Estimates, from a fitted model

Columns: ML-estimated lattice constant a [Angstrom]; ML-estimated incompressibility [GPa]; ML-estimated shear modulus G [GPa]; ML-estimated ΔH_f [eV per atom]
GdNi₄Sn₃Sb₉ (Im-3) 8.74, 80, 44.8, -0.35
TiB₄ (P4/mbm) 5.502, 237, 204, -0.59
LiCdNdO₃ (P-6) 5.616, 104, 46.9, -2.48
NdPd₃V (P6₃/mmc) 4.841, 129, 37.6, -0.58
Sr₀.₁La₀.₉Au₀.₉₄₇Sb₂ (P4/nmm) 4.607, 73, 29.7, -0.83
LiSn₂F₅ (P4₂/nbc) 8.19, 21.2, 13.2, -2.52
Fe₄HoPGa₂ (I4/mcm) 6.101, 142, 70, -0.49
Au₀.₉₈Ge₀.₀₂ (Fm-3m) 6.173, 169, 24.2, 0.02